ML estimates for possibly hypothetical materials (not first-principles results)

RuO2 on ZnSe(110) was studied in ML-DFT-r2SCAN, where its areal energy density of the interface equals -0.1 J/m².
PtSb/Cd2SeTe(001) was studied in ML-DFT-r2SCAN, where its areal energy density of the interface equals 0.6 J/m².
Within ML-DFT-r2SCAN, Mg/InAlAs2(001) is found to have an areal energy density of the interface of -0.2 J/m².
Mo3Si on SiGe(001) was studied in ML-DFT-r2SCAN, where its areal energy density of the interface equals 1.5 J/m².
ZrMo2/Si(111), with segregated S was studied in ML-DFT-r2SCAN, where its areal energy density of the interface equals -0.4 J/m².
PdSn/AlGaN2(0001) was studied in ML-DFT-r2SCAN, where its areal energy density of the interface equals 1.7 J/m².
Within ML-DFT-r2SCAN, Os/AlGaN2(10-10) is found to have an areal energy density of the interface of 3.5 J/m².
HfAl3/In2AsP(110) was studied in ML-DFT-r2SCAN, where its areal energy density of the interface equals 0.9 J/m².
ScAs/CdS(0001) was studied in ML-DFT-r2SCAN, where its areal energy density of the interface equals -0.7 J/m².
Within ML-DFT-r2SCAN, NbB2/diamond(110) is found to have an areal energy density of the interface of 4.2 J/m².
Within ML-DFT-r2SCAN, Hf5Ga3/AlAs(001) is found to have an areal energy density of the interface of 0.3 J/m².
Within ML-DFT-r2SCAN, NiSi2/O-terminated diamond(100) is found to have an areal energy density of the interface of -2.3 J/m².
Within ML-DFT-r2SCAN, ScAs/BAs(110) is found to have an areal energy density of the interface of 1.4 J/m².
Within ML-DFT-r2SCAN, Zr5Te4 on AlGaN2(0001) is found to have an areal energy density of the interface of 0.7 J/m².
CaSi/AlGaAs2(110) was studied in ML-DFT-r2SCAN, where its areal energy density of the interface equals -0.5 J/m².
NbPtSi/AlN(0001) was studied in ML-DFT-r2SCAN, where its areal energy density of the interface equals 2.5 J/m².
Within ML-DFT-r2SCAN, TiIr/α-Ga2O3(0001) is found to have an areal energy density of the interface of -1.7 J/m².
Within ML-DFT-r2SCAN, IrSn2/AlGaN2(000-1) is found to have an areal energy density of the interface of 2.2 J/m².
LaZn5/BAs(001) was studied in ML-DFT-r2SCAN, where its areal energy density of the interface equals 0.2 J/m².
Within ML-DFT-r2SCAN, Mo3Ga/Si(110), with segregated Sc is found to have an areal energy density of the interface of 0.5 J/m².
NiSb2/3C-SiC(100) was studied in ML-DFT-r2SCAN, where its areal energy density of the interface equals 1.6 J/m².
YPt3/CdSe(10-10) was studied in ML-DFT-r2SCAN, where its areal energy density of the interface equals 0.3 J/m².
Within ML-DFT-r2SCAN, YCu5 on Ge(111) is found to have an areal energy density of the interface of 0.2 J/m².
TiGe2/CdS(000-1) was studied in ML-DFT-r2SCAN, where its areal energy density of the interface equals 0.3 J/m².
K on N-terminated diamond(110) was studied in ML-DFT-r2SCAN, where its areal energy density of the interface equals 4.7 J/m².
PdPb2 on Si(111), with segregated Ti was studied in ML-DFT-r2SCAN, where its areal energy density of the interface equals 0.3 J/m².
Within ML-DFT-r2SCAN, TaNi2Ga/Cd2SeTe(001) is found to have an areal energy density of the interface of 0.8 J/m².
Nb3In/Si(110), with segregated Ba was studied in ML-DFT-r2SCAN, where its areal energy density of the interface equals 0.2 J/m².
Within ML-DFT-r2SCAN, ZrSi/GaN(0001) is found to have an areal energy density of the interface of 0.7 J/m².
Within ML-DFT-r2SCAN, Ta2B/BP(110) is found to have an areal energy density of the interface of 1.9 J/m².
Within ML-DFT-r2SCAN, PdGe/diamond(100) is found to have an areal energy density of the interface of 4.4 J/m².